However they are worded, all statements below give machine-learned estimates of the named method's results, not calculations or measurements. Some random noise has been added.

Within estimated HSE06, the neutral-pair binding energy (positive when the pair is more stable than its separate neutral parts) for P at a site normally held by O immediately neighbouring a single Cu interstitial in rock-salt MgO comes to about 5.8 eV.
For the first-neighbour pair formed by a vacancy left by a missing Mo atom and Bi at a site normally held by Mo in monolayer MoTe2, the pair binding energy (neutral charge states, negative if unbound) at the estimated HSE06 level of theory is 0.8 eV.
Here the complex binding energy (sum of the two neutral formation energies minus that of the neutral pair) for an interstitial Pd atom as a nearest neighbour of a vacant Sc site in Sc2O3 (Ia-3) is given by estimated HSE06 as 7.94 eV.
The pair binding energy (energy of the isolated neutral defects minus that of the neutral pair) obtained with estimated HSE06 for the Mo-on-Cd substitution and As at a site normally held by Cd on neighbouring sites in zinc-blende CdTe is 0.8 eV.
This section concerns a single Ru atom replacing In next to one Al atom in place of a host In atom in zinc-blende InP, whose defect binding energy (pair and separate parts all uncharged, positive means bound) in estimated HSE06 is about 0.1 eV.
We report the estimated HSE06 binding energy (separated minus paired, all defects neutral) for one vanadium atom in an interstitial position with a single Cl atom replacing O as its nearest neighbour in wurtzite ZnO as about -0.9 eV.
Property: binding energy (energy released when two neutral defects form a neutral pair); system: Ni at a site normally held by Mo directly beside an extra Ti atom on the monolayer in monolayer MoSe2; estimated HSE06 value: 4.6 eV.
